Predictions of a model fitted to DFT for known or invented materials (not calculations).

Sc35Al8Sn28Ir5 in No. 193 by ML-r2SCAN, quasi-harmonic to first order => average linear CTE at 300 K (r2SCAN) 11.4 ppm/°C
Ga6MoO12 in No. 148 by ML-r2SCAN => orientation-averaged linear expansion coefficient α(300 K) 10.0 ppm/°C
FrTaO3 in No. 161 by ML-r2SCAN => orientation-averaged linear expansion coefficient α(300 K) 11.6 ppm/°C
Sc5C3N2 in R-3m by ML-r2SCAN, quasi-harmonic to first order => average linear CTE at 300 K (r2SCAN) 7.9 ppm/°C
Hf3ZrNb4N6 in No. 8 by ML-r2SCAN => orientation-averaged linear expansion coefficient α(300 K) 5.8 ppm/°C
La6CoPt2 in No. 14 by ML-r2SCAN => orientation-averaged linear expansion coefficient α(300 K) 9.8 ppm/°C
CuGaW2O8 in No. 15 by ML-r2SCAN => orientation-averaged linear expansion coefficient α(300 K) 7.5 ppm/°C
Cu3Bi4Te2P2 in No. 175 by ML-r2SCAN+rVV10 => orientation-averaged linear expansion coefficient α(300 K) 13.5 ppm/°C